Q: What does ML-r2SCAN+rVV10 give for the Ag(001)/BeO(10−10) interface (remark: this method failed a lab check)?
A: The ideal work of separation (W_sep) is 0.56 J/m².

Task: estimate the ML-HSE06 + SOC result for Si0.875Sn0.125/Hg0.1875Cd0.8125Se on GaAs(110) (remark: this method failed a lab check).
Answer: valence band offset (Si0.875Sn0.125 relative to Hg0.1875Cd0.8125Se) 0.50 eV